Estimates for ideal, clean interfaces

CoAl(110)–α-silicon nitride-type Si3N4(0001) interface | estimated r2SCAN+rVV10 (remark: this method failed its lab check) | ideal work of separation (W_sep): 2.35 J m⁻²
PdGe(111) with a Zr5Al3C(10-10) overlayer | estimated r2SCAN+rVV10 | separation work: 3.03 J m⁻²
Cd(0001)–Mo-terminated Mo2B(001) interface | estimated r2SCAN+rVV10 (remark: this method has passed no lab check, and failed one on pairs that react) | ideal work of separation (W_sep): 2.66 J m⁻²
Sr3SiO5(110) with a TmAu(110) overlayer | estimated r2SCAN+rVV10 (remark: this method failed a lab check: work of separation) | separation work: 1.36 J m⁻²
Cr3C2(001) with a NiTe2(0001) overlayer | estimated r2SCAN+rVV10 | separation work: 2.25 J m⁻²
ZrOS(110) with an YPt3(110) overlayer | estimated r2SCAN+rVV10 (remark: this method failed a lab check: work of separation) | separation work: 2.18 J m⁻²
ScGe2(010) with a TmTl(111) overlayer | estimated r2SCAN+rVV10 | separation work: 2.25 J m⁻²
Mo2N(001) with a CoB(110) overlayer | estimated r2SCAN+rVV10 | separation work: 3.98 J m⁻²
Ga(001) with a Ti6O(0001) overlayer | estimated r2SCAN+rVV10 | separation work: 3.44 J m⁻²
Fm-3m Ca(111) on Fm-3m VN(100) | estimated r2SCAN+rVV10 | separation work: 1.43 J m⁻²
VB2(10-11) with a Co2Si(001) overlayer | estimated r2SCAN+rVV10 | separation work: 3.67 J m⁻²
Sr4P2O(001) with an AlB2(0001) overlayer | estimated r2SCAN+rVV10 (remark: this method failed a lab check: work of separation) | separation work: 1.41 J m⁻²
Ni2Si(101) with a PtGe2(010) overlayer | estimated r2SCAN+rVV10 | separation work: 2.51 J m⁻²
BaSnO3(100) with a Cu2ZnSiTe4(001) overlayer | estimated r2SCAN+rVV10 | separation work: 0.95 J m⁻²
YNiSb(110) with a CoPt(100) overlayer | estimated r2SCAN+rVV10 (remark: this method failed a lab check: work of separation) | separation work: 3.3 J m⁻²
Zr2Se(100) with a HoMg(110) overlayer | estimated r2SCAN+rVV10 | separation work: 1.78 J m⁻²